a CaSnO₃/BiScO₃ heterostructure on LaGa₀.₇₅Sc₀.₂₅O₃(001) was studied in an ML model of a dielectric-dependent hybrid+SOC (remark: this method failed a lab check), where its valence band offset of CaSnO₃ with respect to BiScO₃ equals -1.72 eV.

a KTaO₃/LaAlO₃ heterostructure on KTa₀.₇₅Nb₀.₂₅O₃(001) was studied in an ML model of a dielectric-dependent hybrid+SOC (remark: this method failed a lab check), where its valence band offset of KTaO₃ with respect to LaAlO₃ equals -0.19 eV.

amorphous P0.8Mg0.2O2.2 on GaN was studied in ML-r²SCAN with hybrid band edges (remark: a learned potential made the glass; this method failed a lab check), where its conduction band offset (P₀.₈Mg₀.₂O₂.₂ relative to GaN) equals 4.68 eV.

Within ML-r²SCAN+rVV10 with HSE06 band edges, C2/c Y2GeO5(10-1) on C2/c Ta2O5(110) is found to have a valence band offset of Y₂GeO₅ with respect to Ta₂O₅ of -0.29 eV.

Ti₂Ni₉Ge (P4/mmm) was studied in ML-DFT-r2SCAN, where its estimated VBM–CBM gap equals 0.00 eV.

Within ML-r²SCAN+rVV10 with HSE06 band edges, the cubic Mo₃Ge(111)/orthorhombic Sr₂PdO₃(001) contact (remark: this method failed a lab check) is found to have an n-type Schottky barrier height of 0.44 eV.

Within ML-r²SCAN0, SrLa₂AgSnF₁₃ (Cmm2) is found to have an electronic dielectric constant of 2.19.

Within ML-DFT-r2SCAN, crystalline W₃AlN₄ deposited on a-ZrO₂, with 7 interfacial O atoms per nm² (remark: a learned potential made the glass; this method failed a lab check) is found to have an effective work function (EWF) of 4.58 eV.

MgSrO₂ (110) (I4̄2d) was studied in ML-r²SCAN+rVV10, where its VBM depth below vacuum equals 4.15 eV.

Within ML-r²SCAN+rVV10, fcc Al(111)/orthorhombic Na₂PtO₂(001) (remark: this method failed a lab check) is found to have a work of interfacial separation of 0.73 J/m².

Within ML-r²SCAN+rVV10, cubic CsCl(110)/hexagonal CaIn₂P₂(0001) (remark: this method failed a lab check) is found to have a work of interfacial separation of 0.42 J/m².

Within ML-r²SCAN with HSE06 band edges, N on S's site in Mg4CdS5 (I-4m2) (remark: further charges may be stable) is found to have a (0/1−) CTL above the VBM of 1.14 eV.

rhombohedral Ba₂NF(101̄4) deposited on tetragonal MgF₂(100) was studied in ML-r²SCAN+rVV10 with HSE06 band edges, where its valence band offset of Ba₂NF with respect to MgF₂ equals 6.91 eV.

Within ML-DFT-r2SCAN, YCd (110) (Pm3̄m) is found to have an E_vac − E_F of 3.67 eV.

Within ML-DFT-r2SCAN, the Pt₂Te₃–Si(110) interface is found to have an interface energy E_int of 0.11 J/m².

amorphous Si60W40 oxide was studied in ML-r²SCAN+rVV10 (remark: a learned potential made the glass), where its mass density equals 3.75 g/cm³.

Within ML-r²SCAN+rVV10, a film of AgMg(110) on Hf-terminated SrHfO₃(010) (remark: this method failed a lab check) is found to have a work of separation (WoS) of 1.13 J/m².

Within ML-DFT-r2SCAN, Ca₃Ga₂Si₄ (201̄) (C2/m) is found to have a γ_surf of 0.78 J/m².

Within ML-DFT-HSE06, the point defect Al_{Ge} in InGe (P2₁3) (remark: further charges may be stable) is found to have a (0/1−) CTL above the VBM of 0.04 eV.

Na₄Ce₃HfS₈ (P1) was studied in ML-DFT-r2SCAN, where its estimated VBM–CBM gap equals 0.00 eV.

Within ML-DFT-PBEsol, TiMoSn4 (F222) is found to have an electron-phonon resistivity at 300 K of 61 μΩ·cm.

LaScO3/LaGa0.25Sc0.75O3 on BaSnO3(001) was studied in an ML model of a dielectric-dependent hybrid+SOC (remark: this method failed a lab check), where its valence band offset of LaScO₃ with respect to LaGa₀.₂₅Sc₀.₇₅O₃ equals -0.04 eV.

Within ML-DFT-r2SCAN, AlY deposited on a-ZrO₂ (remark: a learned potential made the glass) is found to have a rigid work of separation of 3.49 J/m².

Within ML-r²SCAN+rVV10, amorphous Mo78Si22 oxynitride with 26% N (remark: a learned potential made the glass) is found to have a ΔE_f of -2.03 eV per atom.